Machine-learning estimates for materials that may not exist.

| compound | space group | theory | bulk modulus [GPa] |
|---|---|---|---|
| Hg4FeSr | Pmma | ML-r2SCAN meta-GGA | 45 |
| PrY2O4Cl | P-1 | ML-r2SCAN meta-GGA | 88 |
| La2Ag3In | Cmce | ML-r2SCAN meta-GGA | 61 |
| Ba12Te3SeS8 | P-3m1 | ML-r2SCAN+rVV10 | 41 |
| Mo3Ca2O9F3 | Cm | ML-r2SCAN+U | 54 |
| Re2Fe2Nb8Si3B6 | P6_3/mmc | ML-r2SCAN meta-GGA | 246 |
| Ga2Mg4Sr | Cmmm | ML-r2SCAN meta-GGA | 43 |
| Pd3Sr5 | I4/mcm | ML-r2SCAN meta-GGA | 31 |
| ZnAu3Nb2 | P6_3/mmc | ML-r2SCAN meta-GGA | 176 |
| Zn3FeMg2 | R-3m | ML-r2SCAN meta-GGA | 80 |
| AlTi2Si2 | Fm-3 | ML-r2SCAN meta-GGA | 138 |
| NbGeSe | P4/nmm | ML-r2SCAN+rVV10 | 58 |
| PtCoTa3ZrC | P4/nmm | ML-r2SCAN meta-GGA | 225 |
| La6RhIr2Au | R3 | ML-r2SCAN meta-GGA | 45 |
| ZnAl4Sb4S | P21 | ML-r2SCAN+rVV10 | 57 |
| TaZnO3 | C2 | ML-r2SCAN meta-GGA | 122 |
| Mg2Cu3In | P-3m1 | ML-r2SCAN meta-GGA | 87 |
| Hg5Te4O | R3m | ML-r2SCAN+rVV10 | 42 |
| MgAl2SnO6 | R3 | ML-r2SCAN meta-GGA | 200 |
| Sr2SbZn4Ge3 | P-4m2 | ML-r2SCAN meta-GGA | 62 |
| Sc7LaO12 | R3m | ML-r2SCAN meta-GGA | 168 |
| FeGa3TiNa15Ge7 | I4/mmm | ML-r2SCAN meta-GGA | 31 |
| CaV4S9 | P4/n | ML-r2SCAN+U | 28 |
| PdSrP2 | Cmcm | ML-r2SCAN meta-GGA | 84 |
| Ga2In2Au3 | C2/m | ML-r2SCAN meta-GGA | 75 |
| Ba5P4 | C2/m | ML-r2SCAN meta-GGA | 34 |
| Ga2LiKCs4F12 | R-3m | ML-r2SCAN meta-GGA | 35 |
| IrCoScSb2 | I-4m2 | ML-r2SCAN meta-GGA | 112 |
| RhTaP | Pnma | ML-r2SCAN meta-GGA | 256 |
| ScCu4Cr | F-43m | ML-r2SCAN meta-GGA | 128 |
| AgLa2Se | Cmcm | ML-r2SCAN meta-GGA | 61 |
| AlSr2SiP | P2_1/m | ML-r2SCAN+rVV10 | 40 |